{"compound": "SrZnMgF6", "space_group": "Cmm2", "method": "ML-hybrid DFT (HSE06)", "index of refraction (n)": 1.421}
{"compound": "hexagonal BiAsS₃", "space_group": "P6₃/mmc, no. 194", "method": "ML-r²SCAN+rVV10", "theoretical density [g/cm^3]": 5.24}
{"compound": "orthorhombic AuCaBaSi₃", "space_group": "Fmmm, no. 69", "method": "ML-DFT (r2SCAN)", "v_t [km/s]": 2.97}
{"compound": "CeOs4Sb12", "space_group": "Im-3", "method": "ML-DFT (r2SCAN)", "saturation magnetisation μ_0M_s [T]": 0.018}
{"compound": "Co2Pd5Ge3", "space_group": "P-4m2", "method": "ML-DFT (r2SCAN)", "lightness (L*)": 79.1}
{"compound": "hexagonal AlBe₂SbTe₂", "space_group": "P6₃mc, no. 186", "system": "at 300 K", "method": "ML-r²SCAN+rVV10", "phonon frequency below which 50% of the heat is carried [cm⁻¹]": 64.7}
{"compound": "tetragonal Ga₅Rh₂Ge₃", "space_group": "P4̄m2, no. 115", "method": "ML-DFT (r2SCAN)", "absorptive part of the interband relative permittivity at 2 eV": 27.5}
{"compound": "trigonal PtMnF₆", "space_group": "P3m1, no. 156", "system": "(0001) surface, from the bulk band edges", "method": "ML-r²SCAN+U", "CBM depth below vacuum [eV]": 6.91}
{"compound": "La2CRh3Al4", "space_group": "P-4m2", "method": "ML-DFT (r2SCAN)", "absorptive part of the interband relative permittivity at 0.75 eV": 47.5}
{"compound": "orthorhombic Ir₅NiSc₆", "space_group": "Cmmm, no. 65", "method": "ML-DFT (r2SCAN)", "absorptive part of the interband relative permittivity at 1.25 eV": 33.5}
{"compound": "tetragonal GaSc₄Si", "space_group": "P4/mcc, no. 124", "method": "ML-DFT (r2SCAN)", "ħω_p (max) [eV]": 2.84}
{"compound": "SrCo2As2", "space_group": "I4/mmm", "method": "ML-DFT (r2SCAN)", "phonon free energy F_ph(1000 K) [meV atom⁻¹]": -392}
{"compound": "monoclinic LiRuS₂O₈", "space_group": "P2₁, no. 4", "method": "ML-DFT (r2SCAN)", "predicted E_g (direct) [eV]": 0.80}
{"compound": "Bi2O2(MoO3)", "space_group": "Aem2", "method": "ML-r²SCAN+rVV10 and r²SCAN", "m_pol (holes) [m_0]": 2.59}
{"compound": "rhombohedral Ir₁₅Ag₂Ca₂", "space_group": "R3̄m, no. 166", "method": "ML-DFT (r2SCAN)", "(ρλ)_max (worst transport axis) [×10⁻¹⁶ Ω m²]": 17.0}
{"compound": "Ti3Ta2Al2", "space_group": "R-3m", "method": "ML-DFT (r2SCAN)", "minimum plasma energy ħω_p [eV]": 2.21}